Values estimated by a neural network for possibly hypothetical materials (not calculations).

- cubic Ba₂MgWO₆(100) on top of cubic BaSnO₃(110): ML-r2SCAN+rVV10 with HSE06 band edges valence band offset ΔE_v (positive if lower in BaSnO₃) 0.26 eV
- cubic CdSe(110) on top of cubic Sc₂O₃(100), coincidence cell 2: ML-r2SCAN+rVV10 with HSE06 band edges valence band offset ΔE_v (positive if lower in Sc₂O₃) 1.89 eV